Surrogate-model predictions for possibly hypothetical materials

We ran ML-r2SCAN+rVV10 on tetragonal MgF2(101) grown on orthorhombic Ta3S2(010) and found that its minimum distance across the interface d_min is 2.71 Å.
When cubic YSe(100) grown on tetragonal TaO2(100) is calculated with ML-r2SCAN+rVV10, the minimum distance across the interface d_min is 2.14 Å.
When trigonal Te(10-10) grown on orthorhombic Na3AgO2(110) is calculated with ML-r2SCAN+rVV10, the minimum distance across the interface d_min is 2.05 Å.
When cubic KCl(100) grown on tetragonal BaTiO3(100) is calculated with ML-r2SCAN+rVV10, the minimum distance across the interface d_min is 2.59 Å.
When hexagonal Sr(0001) grown on cubic Cu3VSe4(110) is calculated with ML-r2SCAN+rVV10, the minimum distance across the interface d_min is 2.79 Å.
When R-3m Ba3As2O8(01-12) on P63/mmc GaSe(0001) is calculated with ML-r2SCAN+rVV10, the minimum distance across the interface d_min is 3.13 Å.
When tetragonal MgGeP2(110) grown on cubic Ge(100) is calculated with ML-r2SCAN+rVV10, the minimum distance across the interface d_min is 2.35 Å.
When cubic CuAu3(111) grown on tetragonal MnF2(101) is calculated with ML-r2SCAN+rVV10, the minimum distance across the interface d_min is 2.24 Å.
When cubic Cu3VSe4(100) grown on rhombohedral CaCN2(01-12) is calculated with ML-r2SCAN+rVV10, the minimum distance across the interface d_min is 1.97 Å.
We ran ML-r2SCAN+rVV10 on cubic PtIn2(110) grown on rhombohedral CdCl2(0001) and found that its minimum distance across the interface d_min is 3.35 Å.
When tetragonal HfSiO4(100) grown on tetragonal AlGaAs2(100) [zincblende (110)] is calculated with ML-r2SCAN+rVV10, the minimum distance across the interface d_min is 1.83 Å.
When TaN(10-10) [P-62m] grown on cubic Ge(110), fit 2 is calculated with ML-r2SCAN+rVV10, the minimum distance across the interface d_min is 2.17 Å.
We ran ML-r2SCAN+rVV10 on orthorhombic Cu2MgSiS4(010) grown on orthorhombic Cu2CdSiS4(010) and found that its minimum distance across the interface d_min is 2.31 Å.
We ran ML-r2SCAN+rVV10 on orthorhombic SrNbO3(010) grown on cubic TiN(100) and found that its minimum distance across the interface d_min is 2.06 Å.
We ran ML-r2SCAN+rVV10 on cubic NbN(100) grown on monoclinic SrBi2O4(100) and found that its minimum distance across the interface d_min is 2.19 Å.
When I41/amd TiO2(112) on F-43m BeSe(110) is calculated with ML-r2SCAN+rVV10, the minimum distance across the interface d_min is 1.53 Å.
We ran ML-r2SCAN+rVV10 on rhombohedral RbSmS2(0001) grown on trigonal SiO2(10-10) and found that its minimum distance across the interface d_min is 2.72 Å.
We ran ML-r2SCAN+rVV10 on P63/mmc BaAgSb(10-10) on Pm-3m TmAu(110), fit 2 and found that its minimum distance across the interface d_min is 2.73 Å.
When trigonal La2O3(01-11) grown on tetragonal CuInSe2(110) is calculated with ML-r2SCAN+rVV10, the minimum distance across the interface d_min is 2.01 Å.
When cubic Mg3NF3(100) grown on cubic Si(110), fit 2 is calculated with ML-r2SCAN+rVV10, the minimum distance across the interface d_min is 1.81 Å.
We ran ML-r2SCAN+rVV10 on cubic SrCl2(110) grown on orthorhombic GdAlO3(001) and found that its minimum distance across the interface d_min is 2.44 Å.
We ran ML-r2SCAN+rVV10 on tetragonal MnPt(101) grown on cubic MgAg(110) and found that its minimum distance across the interface d_min is 2.65 Å.
When cubic Rb2O(100) grown on SiC(100) [F-43m] is calculated with ML-r2SCAN+rVV10, the minimum distance across the interface d_min is 3.19 Å.
We ran ML-r2SCAN+rVV10 on Fm-3m Co2MnSi(111) on P63/mmc YSF(0001) and found that its minimum distance across the interface d_min is 1.89 Å.
We ran ML-r2SCAN+rVV10 on hexagonal Ta5N6(10-10) grown on hexagonal InGaO3(10-10) and found that its minimum distance across the interface d_min is 1.99 Å.
We ran ML-r2SCAN+rVV10 on orthorhombic BeSiN2(010) grown on tetragonal GeO2(100) and found that its minimum distance across the interface d_min is 1.60 Å.
When TaN(10-11) [P-62m] grown on rhombohedral Ti2O3(01-12), fit 2 is calculated with ML-r2SCAN+rVV10, the minimum distance across the interface d_min is 1.98 Å.
We ran ML-r2SCAN+rVV10 on cubic Li(110) grown on cubic Li2Te(111) and found that its minimum distance across the interface d_min is 2.72 Å.
When Fm-3m TiN(100) on R-3m RbDyO2(10-14) is calculated with ML-r2SCAN+rVV10, the minimum distance across the interface d_min is 2.02 Å.
We ran ML-r2SCAN+rVV10 on orthorhombic YGe3(001) grown on orthorhombic Ni2Ge(001) and found that its minimum distance across the interface d_min is 2.27 Å.
We ran ML-r2SCAN+rVV10 on hexagonal Lu(10-10) grown on cubic C(100) and found that its minimum distance across the interface d_min is 2.17 Å.
We ran ML-r2SCAN+rVV10 on trigonal MgI2(0001) grown on orthorhombic NiSb2(010) and found that its minimum distance across the interface d_min is 3.72 Å.